Estimated by a model fitted to DFT

orthorhombic TiGe2(111) on a cubic Th(110) substrate by ML-r2SCAN+rVV10 -> work of separation (WoS) 3 J/m²
monoclinic NbSe3(001) on a hexagonal TiSe(10-10) substrate by ML-r2SCAN+rVV10 -> work of separation (WoS) 0.9 J/m²
interface between Li(110) and MoO2(010) (tugarinovite type) by ML-r2SCAN+rVV10 (remark: this method has passed no lab check, and failed one on pairs that react) -> interfacial cleavage energy 2.6 J/m²
Pm-3m TbMg(100) on Aem2 Ta3S2(010) by ML-r2SCAN+rVV10 -> work of separation (WoS) 2.1 J/m²
rhombohedral Ba3Nb2O8(0001) on an orthorhombic TcP3(100) substrate by ML-r2SCAN+rVV10 -> work of separation (WoS) 0.4 J/m²
cubic Ni3Si(100) on a tetragonal In(001) substrate by ML-r2SCAN+rVV10 -> work of separation (WoS) 3.3 J/m²
hexagonal WSe2(0001) on a rhombohedral BaSnF6(11-20) substrate by ML-r2SCAN+rVV10 -> work of separation (WoS) 0.3 J/m²
Pm-3m TbZn(110) on Pm-3m VIr3(100) by ML-r2SCAN+rVV10 -> work of separation (WoS) 4.4 J/m²
cubic LaPd3(110) on an orthorhombic RbO(001) substrate by ML-r2SCAN+rVV10 (remark: this method failed a lab check: work of separation) -> work of separation (WoS) 0.6 J/m²
cubic ThO2(111) on a rhombohedral RbErO2(0001) substrate by ML-r2SCAN+rVV10 -> work of separation (WoS) 0.2 J/m²
cubic ThP(100) on a cubic MgAl2O4(100) substrate by ML-r2SCAN+rVV10 (remark: this method failed a lab check: work of separation) -> work of separation (WoS) 1.9 J/m²
cubic HoTl(100) on a cubic LiGa(111) substrate by ML-r2SCAN+rVV10 -> work of separation (WoS) 1.8 J/m²
P4/mbm Mo3B2(110) on Fm-3m PbSe(110) by ML-r2SCAN+rVV10 (remark: this method failed a lab check: work of separation) -> work of separation (WoS) 2.2 J/m²
hexagonal TaS2(0001) on a hexagonal SrAgP(10-10) substrate by ML-r2SCAN+rVV10 (remark: this method failed a lab check: work of separation) -> work of separation (WoS) 0.7 J/m²
orthorhombic Y3Ge4(001) on a hexagonal GaS(0001) substrate by ML-r2SCAN+rVV10 (remark: this method failed a lab check: work of separation) -> work of separation (WoS) 0.6 J/m²
Fm-3m Co(111) on P42/m La2Pd2O5(100) by ML-r2SCAN+rVV10 (remark: this method failed a lab check: work of separation) -> work of separation (WoS) 1.5 J/m²
orthorhombic Pt3Ge2(100) on an orthorhombic Co2Si(001) substrate by ML-r2SCAN+rVV10 -> work of separation (WoS) 3.6 J/m²
I4/m Ti4O5(001) on Fm-3m Ag(100) by ML-r2SCAN+rVV10 -> work of separation (WoS) 1.5 J/m²
trigonal Sm2O2S(0001) on a cubic Rb2PtCl6(111) substrate by ML-r2SCAN+rVV10 -> work of separation (WoS) 0.6 J/m²
rhombohedral YOF(0001) on a hexagonal MoSe2(0001) substrate by ML-r2SCAN+rVV10 -> work of separation (WoS) 0.3 J/m²
orthorhombic ZrGe(010) on a rhombohedral KDyS2(0001) substrate by ML-r2SCAN+rVV10 (remark: this method failed a lab check: work of separation) -> work of separation (WoS) 0.7 J/m²
rhombohedral RbLaSe2(10-14) on a cubic AlP(110) substrate by ML-r2SCAN+rVV10 -> work of separation (WoS) 0.5 J/m²
P6/mmm NdGa2(0001) on R3c BaB2O4(11-20) by ML-r2SCAN+rVV10 (remark: this method failed a lab check: work of separation) -> work of separation (WoS) 1.2 J/m²
interface between Pt3Sn(111) and Si3N4(10−10) (β-silicon nitride structure) by ML-r2SCAN+rVV10 (remark: this method failed its lab check) -> interfacial cleavage energy 2.2 J/m²
rhombohedral Zr3O(0001) on a cubic NaCl(110) substrate by ML-r2SCAN+rVV10 (remark: this method failed a lab check: work of separation) -> work of separation (WoS) 0.7 J/m²
Pm-3m YbHg(110) on Pmc21 AlGaN2(100) [wurtzite (11-20)] by ML-r2SCAN+rVV10 (remark: this method failed a lab check: work of separation) -> work of separation (WoS) 1.6 J/m²
orthorhombic TiB(101) on a cubic PrMg2(111) substrate by ML-r2SCAN+rVV10 -> work of separation (WoS) 2.8 J/m²
cubic TaRuSb(110) on a tetragonal ZnSnSb2(100) substrate by ML-r2SCAN+rVV10 -> work of separation (WoS) 1.8 J/m²
C2/m Nb2Se(001) on Fm-3m NbN(100) by ML-r2SCAN+rVV10 -> work of separation (WoS) 1.4 J/m²
cubic Fe3O4(100) on a tetragonal MnIr(110) substrate by ML-r2SCAN+rVV10 -> work of separation (WoS) 2.7 J/m²
interface between Ce(111) and PtSi(011) (MnP type) by ML-r2SCAN+rVV10 (remark: this method has passed no lab check, and failed one on pairs that react) -> interfacial cleavage energy 3.3 J/m²
W(110) (Im-3m) on a tetragonal KrF2(101) substrate by ML-r2SCAN+rVV10 (remark: this method failed a lab check: work of separation) -> work of separation (WoS) 5 J/m²